Task: estimate the ML-r2SCAN+rVV10 result for glassy W20.4Hf6.1O73.5 (remark: a learned potential made the glass).
Answer: formation energy per atom (E_form) -2.5 eV per atom

Q: What does ML-r2SCAN+rVV10 give for glassy Al11.2Ti11.2Hf10.8Sr2.9O63.8 (remark: a learned potential made the glass)?
A: The formation energy per atom (E_form) is -3.4 eV per atom.

Task: estimate the ML-r2SCAN+rVV10 result for amorphous La52Al41Si7 oxide (remark: a learned potential made the glass).
Answer: formation energy per atom (E_form) -3.5 eV per atom

Q: What does ML-r2SCAN+rVV10 give for amorphous Si82Ca14B4 oxynitride with 65% N (remark: a learned potential made the glass)?
A: The formation energy per atom (E_form) is -1.7 eV per atom.